Estimated by a model fitted to DFT

We ran ML-HSE06 on P on Si's site next to S on C's site in zinc-blende SiC and found that its reaction energy gain for P_Si(+1) + S_C(+2) + 2 e⁻ → P_Si–S_C(+1) is -0.18 eV.

We ran surrogate HSE06 on an extra, interstitial Ni atom beside a Ga_O substitution in alpha-Al2O3 (remark: shallow levels aren't counted) and found that its transition level above valence band (+5/+4) is 1.95 eV.

When As replacing a Hf atom paired with a La atom occupying a Hf site in baddeleyite-type HfO2 is calculated with surrogate HSE06, the binding energy when E_F lies at mid-gap is 0.77 eV.

We ran ML-predicted HSE06 on a complex of Sb replacing an Al atom and a N_i interstitial in rhombohedral LaAlO3 [R-3c] and found that its binding energy for all-neutral constituents is 1.64 eV.

When Ru interstitial in charge state 0 in wurtzite AlN is calculated with surrogate HSE06, the migration enthalpy is 1.43 eV.

When Ag on the In site next to a Ta_In substitution in zinc-blende InP is calculated with estimated HSE06 (remark: shallow levels aren't counted), the distance of the +1/0 level below the conduction band is 1.24 eV.

We ran ML-estimated HSE06 on Sn on Si's site next to a vacancy of Si in hafnon, HfSiO4 and found that its binding energy (positive if they attract) (Sn_Si(0) + v_Si(-4) → Sn_Si–v_Si(-4)) is 0.25 eV.

We ran ML-estimated HSE06 on the Ca_Zr-Si_Hf pair in HfZrO4 [Pc] (an ordered alloy) and found that its energy lowering upon pairing, Ca_Zr(-2) + Si_Hf(0) → Ca_Zr–Si_Hf(-2) is 0.58 eV.